However they are worded, all statements below give machine-learned estimates of the named method's results, not calculations or measurements. Some random noise has been added.

For the bulk-to-interface segregation energy of a single C atom replacing Ge at the Au/Ge(111) interface (remark: an idealized interface), surrogate r²SCAN yields about 0.0 eV.
When Pt(001) on lithium niobate-structured LiTaO3(10-10) with O at an areal density of 7.1 nm^-2 between them (remark: this method failed a lab check: a work of adhesion's change between two substrates) is treated with surrogate r2SCAN+rVV10, the relaxed interfacial work of separation is 1.2 J m-2.
The surrogate r²SCAN result for the dopant segregation energy (best interface site relative to the semiconductor interior, negative if the interface is preferred) of substitutional S on the Si site located at the Si(001)/PdGa (relaxed from COD 8103055) boundary (remark: an idealized interface) is about -2.54 eV.
Estimated Eb (energy released on pairing) for neutral pair from neutral constituents for Ge on Si's site next to interstitial Mo in diamond cubic Si (Fd-3m) (surrogate HSE06): about 0.0 eV.
